At the ML-r2SCAN+U and HSE06 level, MgCa3Mn2O8 (P2_13, No. 198) shows a below-bandgap Fresnel reflectance of 0.128.
At the ML-r2SCAN+rVV10 level, amorphous Cr oxide (remark: a learned potential made the glass) shows a mean coordination of the cations of 4.82.
At the ML-r²SCAN level, SrY2 (Immm) shows an imaginary part of the interband dielectric function at 2 eV of 14.5.
According to ML-r²SCAN, CuNi2Ga (P4/mmm, No. 123) has an imaginary part of the interband dielectric function at 1 eV of 57.
At the ML-r2SCAN+rVV10 with HSE06 band edges level, a NaHF2(01-12)/BaMgF4(010) heterostructure shows a conduction band lineup (film measured from the substrate) of -0.19 eV.
According to ML-r²SCAN, La4PtCu3 (Pmm2, No. 25) has a S-wave velocity VS of 1.172 km s⁻¹.
According to ML-r2SCAN shifted to the HSE06 gap, HgGeV2O8 (C2/m, No. 12) has a direct contribution to the absorption coefficient at 589 nm of 0.0 per μm.
According to ML-r2SCAN with HSE06 band edges, a vanadium antisite on the Sc site in ScVO4 (scandium orthovanadate) (Cmcm, No. 63) (at the defect's most favorable μ limit) (remark: further charges may be stable) has a formation energy E_f of the defect with charge +1 for a Fermi level at the top of the valence band of -2.38 eV.
According to ML-HSE, ScYS3 (P2_1/m, No. 11) has an estimated lowest direct bandgap of 2.22 eV.
According to ML-r²SCAN, Sr2VN3 (Cmc2_1, No. 36) has an estimated ∂Eg/∂(ln V) of -1.04 eV.
According to ML-r²SCAN, Pt2AsO6 (P4_2/mnm, No. 136) has a spectral position of the reflectivity minimum of 546 nm.
At the ML-r²SCAN level, MgP2 (Pna2_1, No. 33) shows a highest long-wavelength LO phonon frequency ωLO of 478 1/cm.
At the ML-r²SCAN level, Sc2SO6 (Ibam, No. 72) shows a vibrational Helmholtz free energy at 1000 K of -151 meV atom⁻¹.
At the ML-HSE level, C10H30N4NiO6 (P-1, No. 2) shows an electronic polarizability of 31.8 Å³ per formula unit.
According to ML-r²SCAN, YMn3F (P4/nmm, No. 129) has an absolute spin polarisation at the Fermi level of 0.5 %.
According to ML-r²SCAN, DyY3Mn8Al2C7 (P4mm, No. 99) has an intensity reflection coefficient at 650 nm of 49.7 %.